Rough figures, taken from calculations and perturbed at random

| formula | case | theory | fixed-charge binding energy (q = +2) [eV] |
|---|---|---|---|
| baddeleyite-type HfO2 | F_O-H_i complex | approximate HSE06 | -0.18 |